Estimates, from a fitted model

# ML-estimated band gap [eV]; ML-estimated mean atomic volume [Å³ per atom]; ML-estimated Debye temperature [kelvins]; ML-estimated formation enthalpy per atom [eV atom⁻¹]; ML-estimated melting point [K]
O6 Sb1 Sc1 Ti1 (P42nm), 3.4, 11.27, 664, -2.8, 1925
Ge1 La3 Rb1 Se7, 2.2, 27.7, 211, -1.8, 1454
O9 Rb1 Sb3 Zn1, 3.5, 14.49, 378, -1.7, 1556
Ag1 Cs3 Se8 Sn3, 1.8, 34.0, 137, -0.79, 908
Al3 S6 Tb1, 2.9, 20.6, 348, -1.6, 1448
LiSc0.8Fe0.2As2O7, 3.5, 12.41, 463, -2.1, 1290
Ba0.4Eu0.6Lu2Se4, 1.6, 26.7, 212, -2.1, 1841
Eu2 Ge2 O13 Si3, 3.6, 12.16, 471, -2.9, 1641